Estimates for ideal, clean interfaces

| crystal | theory | remark | result |
|---|---|---|---|
| cubic Laves phase LuIr₂(110) on an A15 Nb₃Te(110) substrate | ML-estimated r2SCAN+rVV10 | - | interface separation energy 6.77 J m⁻² |
| tetragonal TaO₂(100) on a cubic Co₃O₄(111) substrate | ML-estimated r2SCAN+rVV10 | this method failed a lab check: work of separation | interface separation energy 1.16 J m⁻² |
| CaCu5-type ThIr₅(101̄0) on a cubic ZnSe(110) substrate | ML-estimated r2SCAN+rVV10 | this method failed a lab check: work of separation | interface separation energy 2.11 J m⁻² |
| P63/mmc ZrNi3(10-10) on Fm-3m ThN(100) | ML-estimated r2SCAN+rVV10 | - | interface separation energy 2.98 J m⁻² |
| Pm-3m SrTl(110) on I-4 BAsO4(100) | ML-estimated r2SCAN+rVV10 | this method failed a lab check: work of separation | interface separation energy 1.01 J m⁻² |
| interface between Li(110) and V-terminated V₃Si(111) | ML-estimated r2SCAN+rVV10 | this method has passed no lab check, and failed one on pairs that react | work of interfacial separation per unit area 2.14 J m⁻² |
| NaCl-type NdTe(100) on an orthorhombic Sr₃P₄(100) substrate | ML-estimated r2SCAN+rVV10 | this method failed a lab check: work of separation | interface separation energy 0.81 J m⁻² |
| tetragonal Nb₃Si(100) on an orthorhombic Ba₂ZnSb₂(010) substrate | ML-estimated r2SCAN+rVV10 | this method failed a lab check: work of separation | interface separation energy 1.47 J m⁻² |
| face-centered cubic Ni(110) on a hexagonal YSF(0001) substrate | ML-estimated r2SCAN+rVV10 | this method failed a lab check: work of separation | interface separation energy 0.9 J m⁻² |
| orthorhombic BaMgF₄(010) on a cubic ZrO₂(110) substrate | ML-estimated r2SCAN+rVV10 | - | interface separation energy 0.93 J m⁻² |
| hexagonal LaCu₂(101̄1) on a tetragonal LaOCl(001) substrate | ML-estimated r2SCAN+rVV10 | this method failed a lab check: work of separation | interface separation energy 0.5 J m⁻² |
| TiO₂(101) [I4₁/amd] on a chalcopyrite CuBS₂(101) substrate | ML-estimated r2SCAN+rVV10 | - | interface separation energy 0.78 J m⁻² |
| rhombohedral PdCoO₂(011̄5) on a monoclinic Bi₂O₃(010) substrate | ML-estimated r2SCAN+rVV10 | this method failed a lab check: work of separation | interface separation energy 1.16 J m⁻² |
| Fm-3m Pt(110) on Pnma Sb2Se3(100) | ML-estimated r2SCAN+rVV10 | this method failed a lab check: work of separation | interface separation energy 2.22 J m⁻² |
| Fm-3m LaSb(100) on P63/mmc Os(0001) | ML-estimated r2SCAN+rVV10 | - | interface separation energy 2.57 J m⁻² |
| cubic Nb₃Pt(110) on a hexagonal HfB₂(101̄1) substrate | ML-estimated r2SCAN+rVV10 | - | interface separation energy 4.51 J m⁻² |
| tetragonal TaO₂(110) on an orthorhombic ZnCl₂(100) substrate | ML-estimated r2SCAN+rVV10 | this method failed a lab check: work of separation | interface separation energy 1.06 J m⁻² |
| hexagonal InGaO₃(101̄2) on a cubic PbTe(100) substrate | ML-estimated r2SCAN+rVV10 | - | interface separation energy 0.67 J m⁻² |
| B2 NdCd(110) on a cubic SrTiO₃(110) substrate | ML-estimated r2SCAN+rVV10 | this method failed a lab check: work of separation | interface separation energy 2.07 J m⁻² |
| Fd-3m LaRh2(110) on Pnma SrTa2O6(100) | ML-estimated r2SCAN+rVV10 | this method failed a lab check: work of separation | interface separation energy 1.83 J m⁻² |
| hexagonal Cr₂AlC(101̄0) on a cubic YB₆(110) substrate | ML-estimated r2SCAN+rVV10 | - | interface separation energy 2.36 J m⁻² |
| hexagonal WB₂(101̄2) on an orthorhombic PtSi(100) substrate | ML-estimated r2SCAN+rVV10 | - | interface separation energy 3.07 J m⁻² |
| In(101) on Sc-ended ScB2(0001) (aluminium diboride structure) | ML-estimated r2SCAN+rVV10 | this method has passed no lab check, and failed one on pairs that react | work of interfacial separation per unit area 2.34 J m⁻² |
| rhombohedral CuAlO₂(011̄2) on a tetragonal SnF₄(001) substrate | ML-estimated r2SCAN+rVV10 | - | interface separation energy 0.62 J m⁻² |